At the ML-r2SCAN+rVV10 with HSE06 band edges level, scheelite-type hafnium germanate (112) with an orthorhombic AuSn4(010) overlayer (remark: this method failed a lab check) shows a φ_Bn of 2.64 eV.

According to ML-r2SCAN on a learned potential's paths, interstitial zirconium diffusion in orthorhombic Zr4Ti5 [Pbam] (path: the easiest) has an E_mig of 0.35 eV.

According to ML-r2SCAN with HSE06 band edges, a substitutional antimony impurity at the germanium site in monoclinic Ge5B11 [Cm] (remark: further charges may be stable) has a transition level ε(1+/0) measured from the VBM of 1.80 eV.

According to ML-r2SCAN+rVV10, a-Mg0.32As0.35S0.33 (remark: a learned potential made the glass) has a density of 3.35 g cm⁻³.